README: all listed values are machine-learned estimates of what the stated method would give and should not be cited as calculations or measurements. Some random noise has been added.

Within the ML-predicted r2SCAN approximation, the interface segregation energy for one S atom in an interstitial position at the interface of a-Al$_{2}$Ti$_{2}$O$_{7}$ on Si(100) (remark: an idealized interface; a learned potential made the glass) takes the value -3.24 eV.
Result for the Te_Ge substitutional defect at the interface between a-Tm$_{0.9}$Zn$_{0.1}$O$_{1.45}$ and Ge(100) (remark: an idealized interface; a learned potential made the glass), ML-predicted r2SCAN level, interfacial segregation energy (energy at the preferred interface site, taking the semiconductor interior as zero): about -2.27 eV.
The ML-predicted r2SCAN prediction for the segregation energy per atom (most stable interface position minus a position inside the semiconductor) of an interstitial Pt atom at the junction of HfSi and Ge(110) (remark: an idealized interface) is about -3.2 eV.
The interfacial dopant segregation energy for a single Hf interstitial at the plane of contact between MoSi$_{2}$ and Ge(111) (remark: an idealized interface), according to ML-predicted r2SCAN, is -2.3 eV.
The predicted best-site segregation energy (interface minus semiconductor interior) for the Ni$_{2}$In/Ge(110) interface with Mo at an interstitial site (remark: an idealized interface), using ML-predicted r2SCAN, is -2.8 eV.
With exchange and correlation described by ML-predicted r2SCAN, the interface segregation energy (referenced to the dopant inside the semiconductor, negative if the best interface site attracts it) for Te on a host lattice site in the interfacial region of Mo$_{3}$Si/Ge(111) (remark: an idealized interface) is -2.4 eV.
The bulk-to-interface segregation energy obtained with ML-predicted r2SCAN for N on a host lattice site sitting between the NbB film and the Ge(111) surface (remark: an idealized interface) is about -3.1 eV.
The ML-predicted r2SCAN value of the energy of segregation (dopant at the optimal interface site minus dopant in the semiconductor) for a single Ru interstitial at the interface of Ir$_{2}$Si (Co2Si type) on SiGe(100) (remark: an idealized interface) is -2.6 eV.
For a system consisting of Ni$_{3}$Ge on Ge(111) with an interstitial Li atom at the interface (remark: an idealized interface), the ML-predicted r2SCAN solute segregation energy (energy with the dopant at its preferred interface site less that with it in the semiconductor) is -0.9 eV.
In this work, the dopant segregation energy (best interface site relative to the semiconductor interior, negative if the interface is preferred) for Sb on the Ge sublattice sitting between the Mg film and the Ge(100) surface (remark: an idealized interface) at the ML-predicted r2SCAN level is about -0.8 eV.
In this work, the segregation energy (energy change on moving the dopant from inside the semiconductor to its most stable interface site) for As occupying one Si site at the Si(110) face beneath a layer of Ta (remark: an idealized interface) at the ML-predicted r2SCAN level is about -0.7 eV.
Method: ML-predicted r2SCAN; property: segregation energy per dopant atom; structure: the Al-on-Si substitution sitting between the TiSb film and the SiGe(100) surface (remark: an idealized interface); value: -1.0 eV.
ML-predicted r2SCAN dopant segregation energy (positive if the dopant prefers the semiconductor interior to every interface site) for the Ag_i defect at the junction of Ta$_{3}$Au and Si(110) (remark: an idealized interface): -2.29 eV.
Question: For the P-on-Si substitution at the boundary between SiGe(110) and a film of HfSn (remark: an idealized interface), what is the segregation energy (energy change on moving the dopant from inside the semiconductor to its most stable interface site) in ML-predicted r2SCAN? Answer: about -1.3 eV.
